Output of a DFT surrogate for materials that may not exist.

- Ca2Sc2ZnSi4Au3 (P-3m1): ML-DFT-r2SCAN ratio of absorption cross-section to particle volume for a small sphere suspended in water at wavelengths of 700 to 1350 nm 5.61 μm²/μm³
- SrPdSb<sub>3</sub> (Pmn2<sub>1</sub>, No. 31): ML-r2SCAN+rVV10 ratio of absorption cross-section to particle volume for a small sphere suspended in water at wavelengths of 700 to 1350 nm 5.55 μm²/μm³
- Zr4TaAl3 (I4/mcm): ML-DFT-r2SCAN ratio of absorption cross-section to particle volume for a small sphere suspended in water at wavelengths of 700 to 1350 nm 4.91 μm²/μm³
- Sr<sub>2</sub>MgRuO<sub>6</sub> (Fm-3m, No. 225): ML-DFT-r2SCAN ratio of absorption cross-section to particle volume for a small sphere suspended in water at wavelengths of 700 to 1350 nm 1.76 μm²/μm³
- Sc<sub>12</sub>Pd<sub>6</sub>Te (Im-3, No. 204): ML-DFT-r2SCAN ratio of absorption cross-section to particle volume for a small sphere suspended in water at wavelengths of 700 to 1350 nm 5.61 μm²/μm³
- Mn<sub>8</sub>Co<sub>4</sub>Ni<sub>3</sub>Ir<sub>5</sub> (Pmmm, No. 47): ML-DFT-r2SCAN ratio of absorption cross-section to particle volume for a small sphere suspended in water at wavelengths of 700 to 1350 nm 3.67 μm²/μm³
- Ir<sub>6</sub>ZnSi<sub>5</sub> (Immm, No. 71): ML-DFT-r2SCAN ratio of absorption cross-section to particle volume for a small sphere suspended in water at wavelengths of 700 to 1350 nm 6.92 μm²/μm³
- SnNbSe2 (P63/mmc): ML-DFT-r2SCAN ratio of absorption cross-section to particle volume for a small sphere suspended in water at wavelengths of 700 to 1350 nm 7.28 μm²/μm³
- Y<sub>3</sub>Hf<sub>2</sub>Cu<sub>3</sub> (Immm, No. 71): ML-DFT-r2SCAN ratio of absorption cross-section to particle volume for a small sphere suspended in water at wavelengths of 700 to 1350 nm 6.30 μm²/μm³
- Ba2BiZnO6 (I4/mmm): ML-DFT-r2SCAN ratio of absorption cross-section to particle volume for a small sphere suspended in water at wavelengths of 700 to 1350 nm 17.9 μm²/μm³
- Rh<sub>2</sub>YZn (C2/c, No. 15): ML-DFT-r2SCAN ratio of absorption cross-section to particle volume for a small sphere suspended in water at wavelengths of 700 to 1350 nm 4.77 μm²/μm³
- La<sub>4</sub>CoRh (C2/m, No. 12): ML-DFT-r2SCAN ratio of absorption cross-section to particle volume for a small sphere suspended in water at wavelengths of 700 to 1350 nm 5.54 μm²/μm³